Cs₂Zn₂HfSeS₄ (No. 15) was studied in ML-r²SCAN+rVV10, where its elastic constant (C13) equals 17 GPa.

Within ML-r²SCAN+U, ZnNTaO₆ (No. 102) is found to have an elastic constant (C13) of 109 GPa.

Sr3Al4Ga2Ge3S18 (P-1) was studied in ML-r²SCAN+rVV10, where its elastic constant (C13) equals 24 GPa.

Within ML-r²SCAN, Pr₂Tl (No. 194) is found to have an elastic constant (C13) of 29 GPa.